Surrogate-model predictions

When Ir(110) covered by TaTe₄(100) is calculated with ML-estimated r2SCAN+rVV10, the work of separation is 2 J/m².

We ran ML-estimated r2SCAN+rVV10 on MgV₂O₆(001) covered by CoGa(110) (remark: this method failed a lab check: work of separation) and found that its work of separation is 0.8 J/m².

We ran ML-estimated r2SCAN+rVV10 on TiW(111) [bcc (111)] covered by Pd₃S(001) and found that its work of separation is 5.1 J/m².

We ran ML-estimated r2SCAN+rVV10 on TaO₂(110) covered by NbSe₂(0001) and found that its work of separation is 0.6 J/m².

When TiO₂(110) (P4₂/mnm) covered by LiGa(110) is calculated with ML-estimated r2SCAN+rVV10 (remark: this method failed a lab check: work of separation), the work of separation is 1.1 J/m².

When SiGe(110) covered by MgV₂O₆(001) is calculated with ML-estimated r2SCAN+rVV10, the work of separation is 0.8 J/m².

We ran ML-estimated r2SCAN+rVV10 on TiIr₃(110) covered by MgPd(111) and found that its work of separation is 3.9 J/m².

We ran ML-estimated r2SCAN+rVV10 on Na₂Se(110) covered by Hf₃Si₂(100) (remark: this method failed a lab check: work of separation) and found that its work of separation is 1.3 J/m².

We ran ML-estimated r2SCAN+rVV10 on a Cr(110) coating on Sn-terminated Ti₂SnC(0001) (211 MAX type) (remark: this method has passed no lab check, and failed one on pairs that react) and found that its work of separation is 3.1 J/m².

When Ga₂S₃(010) covered by Pb(100) is calculated with ML-estimated r2SCAN+rVV10 (remark: this method failed a lab check: work of separation), the work of separation is 0.6 J/m².

We ran ML-estimated r2SCAN+rVV10 on V₅Si₃(101) covered by V₃S(101) and found that its work of separation is 4.8 J/m².

When P63/mmc NbSe2(0001) on R3m NiS(02-21) is calculated with ML-estimated r2SCAN+rVV10, the work of separation is 0.5 J/m².

When Cu₂O(110) covered by TiC(100) is calculated with ML-estimated r2SCAN+rVV10 (remark: this method failed a lab check: work of separation), the work of separation is 1.8 J/m².

When BaSnF₆(11-20) covered by TiSi(001) is calculated with ML-estimated r2SCAN+rVV10 (remark: this method failed a lab check: work of separation), the work of separation is 1 J/m².

We ran ML-estimated r2SCAN+rVV10 on ZnAl₂O₄(110) covered by Li₂S(110) and found that its work of separation is 1.3 J/m².

When CoGa(110) covered by Ti₃O(10-11) is calculated with ML-estimated r2SCAN+rVV10, the work of separation is 3.6 J/m².

When Cu₂GeS₃(010) covered by ScAlO₃(001) is calculated with ML-estimated r2SCAN+rVV10, the work of separation is 1.4 J/m².

When hexagonal GaN(11-20) covered by BaSrTi₂O₆(100) [perovskite (110)] is calculated with ML-estimated r2SCAN+rVV10, the work of separation is 1.2 J/m².

When ZrW₂(110) covered by Mo₃Te₄(10-11) is calculated with ML-estimated r2SCAN+rVV10, the work of separation is 2.5 J/m².

When Al(110) covered by CoGe₂(110) is calculated with ML-estimated r2SCAN+rVV10, the work of separation is 2.9 J/m².

We ran ML-estimated r2SCAN+rVV10 on I4/mcm TiSb2(112) on Fm-3m YH2(111) and found that its work of separation is 1.7 J/m².

We ran ML-estimated r2SCAN+rVV10 on Te(10-10) covered by Hf₂Te(001) (remark: this method failed a lab check: work of separation) and found that its work of separation is 1 J/m².

We ran ML-estimated r2SCAN+rVV10 on ZrTe₃(001) covered by ErAs(100) and found that its work of separation is 0.6 J/m².

We ran ML-estimated r2SCAN+rVV10 on Ar(100) covered by FeSi(110) and found that its work of separation is 0.2 J/m².